# Predictions of a model fitted to DFT for known or invented materials (not simulated directly)

## Ti6Bi2C [P2_1/c, #14]
ML-r2SCAN results
density of electronic states at ε_F: 0.62 per eV per atom

## V3Cu4 [I4/mmm, #139]
ML-r2SCAN results
density of electronic states at ε_F: 0.58 per eV per atom

## Hf12Zr4Ta4Nb7CN2 [C2/m, #12]
ML-r2SCAN results
density of electronic states at ε_F: 1.0 per eV per atom

## ZrPdBi [Pmmn, #59]
ML-r2SCAN results
density of electronic states at ε_F: 0.46 per eV per atom

## HfV2Ir3 [Immm, #71]
ML-r2SCAN results
density of electronic states at ε_F: 0.50 per eV per atom

## Cr6Au2NS [P2_1/c, #14]
ML-r²SCAN+rVV10 results
density of electronic states at ε_F: 0.35 per eV per atom

## Y6Mn2FeSi2Sn4 [P4/mmm, #123]
ML-r2SCAN results
density of electronic states at ε_F: 0.41 per eV per atom

## PdTi35N36 [P4/mmm]
ML-r2SCAN results
density of electronic states at ε_F: 0.41 per eV per atom

## MnCuSi [Pnma, #62]
ML-r2SCAN results
density of electronic states at ε_F: 0.27 per eV per atom

## Y2ZrMg [Imm2]
ML-r2SCAN results
density of electronic states at ε_F: 0.9 per eV per atom

## Zr3Nb8Te10C4S [P-6, #174]
ML-r2SCAN results
density of electronic states at ε_F: 0.23 per eV per atom

## Sc5TiCu4 [P4/mmm, #123]
ML-r2SCAN results
density of electronic states at ε_F: 0.7 per eV per atom

## Ru34AlO2 [P6/mmm]
ML-r2SCAN results
density of electronic states at ε_F: 0.8 per eV per atom

## Ti2FeIn2AgAl2 [P-4m2, #115]
ML-r2SCAN results
density of electronic states at ε_F: 0.40 per eV per atom

## Mg2Ag3Si [Cmmm, #65]
ML-r2SCAN results
density of electronic states at ε_F: 0.24 per eV per atom

## MgPd6Ir5 [Cmmm]
ML-r2SCAN results
density of electronic states at ε_F: 1.1 per eV per atom